Estimated by a model fitted to DFT

- Ti2AlN(10-10)/HfMo2(110) interface: estimated r²SCAN+rVV10 work of separation 2.98 J/m²